Update: La2In8Co ML-estimated C_12 is 31.4 GPa.